Estimates, from a fitted model

For each compound: ML-estimated band gap [eV]; ML-estimated formation enthalpy [eV/atom]; ML-estimated bulk modulus K [GPa]; ML-estimated highest Γ-point phonon frequency [cm^-1]; ML-estimated modulus of rigidity [GPa]
CeKS<sub>4</sub>, 2.06, -1.54, 35.3, 437, 18.1
La<sub>2</sub>VCo<sub>0.94</sub>Ni<sub>0.06</sub>O<sub>6</sub>, 0.37, -2.99, 154, 684, 58
Cs<sub>0.1</sub>Na<sub>0.9</sub>Br, 6.78, -1.89, 19.1, 153, 10.5
Fe<sub>2</sub>NbRbS<sub>4</sub>, 0.75, -1.01, 33.2, 429, 18.6
Li<sub>2</sub>Ge<sub>0.06</sub>Si<sub>1.94</sub>O<sub>5</sub>, 7.91, -2.94, 74, 1112, 53
La0.94Gd0.06ZnAsO, 1.48, -2.03, 79, 427, 42.9
CuNb<sub>2</sub>O<sub>12</sub>Rb<sub>3</sub>, 2.19, -1.68, 34.6, 972, 13.6
P<sub>3.4</sub>Se<sub>0.6</sub>N<sub>3</sub>Cl<sub>11</sub> (R3), 3.19, -0.59, 8.8, 1123, 4.49